Machine-learning estimates, not calculations

Bi(0001) on MgF2(110) (rutile structure) by surrogate r2SCAN+rVV10 (remark: this method failed a lab check: a work of adhesion's change between two substrates) => work of separation 0.25 J/m²
TiSi₂(010) [Cmcm]/cubic RuS₂(100) by surrogate r2SCAN+rVV10 (remark: this method failed a lab check: work of separation) => work of separation 2.4 J/m²
hexagonal PdTe(101̄0)/rhombohedral Sb₂Te₃(0001) by surrogate r2SCAN+rVV10 (remark: this method failed a lab check: work of separation) => work of separation 0.31 J/m²
trigonal SiTe₂(0001)/face-centered cubic Ni(100) by surrogate r2SCAN+rVV10 => work of separation 2.35 J/m²
hexagonal Ru(101̄0)/hexagonal NbAu₂(112̄0) by surrogate r2SCAN+rVV10 => work of separation 4.85 J/m²
P4/mmm MnPt(110) on Pnma PtSi(101) by surrogate r2SCAN+rVV10 => work of separation 3.4 J/m²
R-3m Bi3Se4(0001) on Fd-3m Si(110) by surrogate r2SCAN+rVV10 (remark: this method failed a lab check: work of separation) => work of separation 1.65 J/m²
α-W(110)/D03 LaMg₃(100) by surrogate r2SCAN+rVV10 => work of separation 2.66 J/m²
rock-salt GdSb(100)/orthorhombic OsAs₂(101) by surrogate r2SCAN+rVV10 (remark: this method failed a lab check: work of separation) => work of separation 2.02 J/m²
Fm-3m Co(110) on P21/c MoO2(100) by surrogate r2SCAN+rVV10 => work of separation 2.14 J/m²
rhombohedral Sb₂Te₃(0001)/cubic ZnS(111)A by surrogate r2SCAN+rVV10 => work of separation 0.28 J/m²
P-3m1 Pr2O2S(0001) on P3121 BiPO4(0001) by surrogate r2SCAN+rVV10 => work of separation 1.08 J/m²